Estimates, from a fitted model

# ML-estimated formation enthalpy per atom [eV/atom]; ML-estimated average atomic volume [Å³]
PoGe | -0.15 29.0
Rb2US4 | -1.57 30.0
Np2O3 | -3.44 14.80
ThGe2 (P6/mmm, No. 191) | -0.62 22.7
AmS2 | -1.87 20.9
PaTe | -0.92 26.3
AuTh | -0.70 25.1
Th2CdSe3O6 | -2.31 17.68